Estimates for ideal, clean interfaces

tetragonal CuGaS2(101) with a TaN(10-10) (P-62m) overlayer
functional: ML-estimated r²SCAN+rVV10
remark: this method failed a lab check: work of separation
work of separation: 2.16 J/m²